Formula, Space group, Method, m* of holes parallel to the (001) plane [m0]
Nd3MgAl2ZnGaS11, "P3, #143", ML-DFT (r2SCAN), 1.7
Cs2RbMg2F7, I4/mmm, ML-DFT (r2SCAN), 5
RbY(UO4)2, R-3, ML-DFT (r2SCAN), 2.7
Mg3CaBr8, "R-3m, #166", ML-r2SCAN+U+rVV10, 2.8
In2CCl2, "P-3m1, #164", ML-r2SCAN+rVV10, 1.6
RbNa5Bi2, "P3m1, #156", ML-r2SCAN+rVV10, 1.1
RbNaGeF6, P312, ML-DFT (r2SCAN), 40
K2CaMgSb2, "P-4m2, #115", ML-r2SCAN+rVV10, 1.5
NH4AuWS4, "I-4, #82", ML-r2SCAN+rVV10, 2.5
ZrHSCl, "R3m, #160", ML-r2SCAN+rVV10, 1.0
Mn2SbSe4, "P4/nnc, #126", ML-r2SCAN+rVV10, 0.8
LiBiS2, "R-3m, #166", ML-DFT (r2SCAN), 0.9